Estimated by a model fitted to DFT

Task: estimate the estimated HSE06 result for Na occupying one Al site with Ga at a site normally held by Al as its nearest neighbour in α-Al2O3 in R-3c.
Answer: complex binding energy, Ga_Al(0) + Na_Al(0) → Ga_Al–Na_Al(0) 0.14 eV

Task: estimate the ML-predicted HSE06 result for an interstitial N atom paired with Hf on the Ga sublattice at nearest-neighbour distance in wurtzite GaN.
Answer: energy released by the reaction Hf_Ga(+1) + N_i(-1) → Hf_Ga–N_i(0) 1.47 eV

Task: estimate the ML-estimated HSE06 result for the C_Si-Sr_Si complex in alpha-quartz SiO2.
Answer: association energy for C_Si(0) + Sr_Si(0) → C_Si–Sr_Si(0) 1.93 eV

Task: estimate the surrogate HSE06 result for the first-neighbour pair formed by C substituting for O and Na on the Al sublattice in rhombohedral LaAlO3 in R-3c.
Answer: binding energy (positive if they attract) (Fermi level at the conduction band's bottom) -1.15 eV

Task: estimate the ML-predicted HSE06 result for the Te_Si substitutional defect in the first coordination shell of an interstitial Cu atom in diamond cubic Si in Fd-3m.
Answer: binding energy (positive if they attract) (Te_Si(0) + Cu_i(0) → Te_Si–Cu_i(0)) 0.61 eV

Q: What does ML-HSE06 give for a complex of a N atom occupying an O site and Sc substituting for Hf in monoclinic HfO2 in P21/c (remark: shallow levels aren't counted)?
A: The +3/+2 charge-state transition energy above the VBM is 1.5 eV.

Task: estimate the ML-predicted HSE06 result for arsenic migration by the vacancy mechanism in SiC in P63mc (4H, on Si's site, paired with a vacancy of Si, charge -1).
Answer: diffusion barrier 4.17 eV

Q: What does estimated HSE06 give for Ca on In's site next to a vacancy of O in cubic In2O3?
A: The E_B (neutral) is 2.93 eV.

Q: What does estimated HSE06 give for a Be interstitial beside Ti substituting for Zr in monoclinic ZrO2 (remark: shallow levels aren't counted)?
A: The +2/+1 level, VBM-referenced is 3.1 eV.

Task: estimate the ML-estimated HSE06 result for a complex of a Mo_Al substitution and substitutional antimony on the aluminum sublattice in w-AlN (remark: shallow levels aren't counted).
Answer: -1/-2 charge-state transition energy above the VBM 5.4 eV

Q: What does ML-HSE06 give for P on W's site next to interstitial Cu in 2H-WSe2 in P63/mmc?
A: The binding energy when E_F lies at the valence band's top is 0.29 eV.

Q: What does estimated HSE06 give for the Al_Zn-Ca_Zn pair in wurtzite ZnO in P63mc?
A: The binding energy (positive if they attract) (Fermi level at mid-gap) is 0.07 eV.

Task: estimate the ML-estimated r2SCAN result for La migration by the interstitial mechanism in ZrSiO4 in I41/amd (zircon-type, charge +3).
Answer: migration barrier 1.35 eV

Q: What does ML-HSE06 give for a complex of W occupying one Ga site and a single C interstitial at nearest-neighbour separation in β-Ga2O3?
A: The fixed-charge binding energy (q = +2) is -0.16 eV.

Task: estimate the ML-HSE06 result for a nearest-neighbor pair of a Ge_La substitution and substitutional chlorine on the oxygen sublattice in hexagonal La2O3.
Answer: binding energy, neutral complex from neutral partners 3.18 eV

Q: What does estimated HSE06 give for a vacant C site as a nearest neighbour of one Na atom in an interstitial position in diamond?
A: The binding energy (positive if they attract) (v_C(-2) + Na_i(+1) + e⁻ → v_C–Na_i(-2)) is 6.68 eV.

Task: estimate the estimated r2SCAN result for vanadium migration by the interstitial mechanism in SiGe in F-43m (ordered zinc-blende, charge 0).
Answer: migration barrier 1.44 eV

Q: What does ML-estimated HSE06 give for As(i) in charge state -1 in bixbyite Sc2O3?
A: The migration energy is 1.22 eV.

Q: What does ML-r2SCAN give for the Mn interstitial, q = +2 in CdTe (zinc-blende)?
A: The migration barrier is 0.56 eV.

Task: estimate the ML-estimated HSE06 result for vacancy-mediated Si_O (V_O partner) in charge state 0 in bixbyite Y2O3.
Answer: activation energy for migration 2.46 eV

Task: estimate the ML-HSE06 result for a complex of a Ge_Sn substitution and N at an O site in α-SnO in P4/nmm (remark: shallow levels aren't counted).
Answer: transition level above valence band (0/-1) 0.21 eV

Task: estimate the ML-estimated HSE06 result for substitutional Y on the Ga site and the Li_i defect on neighbouring sites in zinc-blende GaAs.
Answer: neutral complex dissociation energy 0.1 eV

Task: estimate the ML-estimated r2SCAN result for Hf on interstitial sites in charge state +1 in Si3N4 (β-phase).
Answer: rate-limiting migration barrier 0.96 eV

Q: What does ML-HSE06 give for an O atom at an interstitial site beside Be substituting for Hf in Hf0.5Zr0.5O2 in hafnia's polar orthorhombic form, with Hf and Zr in alternate (001) planes (remark: shallow levels aren't counted)?
A: The thermodynamic charge transition level (0/-2) from the valence band is 1.81 eV.

Task: estimate the surrogate HSE06 result for C on S's site next to Mg on Mo's site in 2H-MoS2 in P63/mmc.
Answer: energy released by the reaction C_S(0) + Mg_Mo(-2) → C_S–Mg_Mo(-2) 0.55 eV

Q: What does estimated HSE06 give for Y in place of one In atom next to an extra, interstitial Mn atom in cubic InP in F-43m?
A: The pair binding energy for a Fermi level at the valence band's top is 0.18 eV.